Approximate values from a learned model for real and hypothetical materials (not simulated directly)

* Cu9Mg2Dy(10-11) in P63/mmc, no. 194: ML-r²SCAN electron work function 3.8 eV
* GaZr4LaCa3Ge5(100) in P2/m, no. 10: ML-r²SCAN electron work function 3.3 eV